# Values estimated by a neural network for real and hypothetical materials (not first-principles results)

ThN(100) (Fm-3m)/Dy₂O₃(110) (Ia-3)
functional: ML-r2SCAN+rVV10 with HSE06 band edges
remark: this method failed a lab check; 4f levels left out
n-SBH: 0.89 eV

Zr₂VBaO₇(1 0 1) (I4/m), from the bulk band edges
functional: ML-r2SCAN+U
ionisation energy: 4.80 eV

a-Te-S-Ge-Sb (34 at.% S, 18 at.% Ge and 9 at.% Sb, balance Te)
functional: ML-r2SCAN+D3
remark: a learned potential made the glass
energy of formation per atom: -0.10 eV atom⁻¹

InRe9Rh50 (Pm)
functional: ML-r2SCAN
compression modulus: 297 GPa

AlPtWMg (F-43m)
functional: ML-r2SCAN
ΔH_f: -0.30 eV atom⁻¹

SnS₂O₈ (C2/c)
functional: ML-HSE06
predicted band-gap energy: 5.19 eV

Mo₂AgLaO₈ (I-4)
functional: ML-r2SCAN
conduction-band effective mass: 1.91 mₑ

TiCo₂O₄ (P4₃22), oxygen vacancy (Vac_O) diffusion, ion charge: -2, path: the easiest
functional: ML-HSE06 on a learned potential's paths
barrier height for migration: 0.77 eV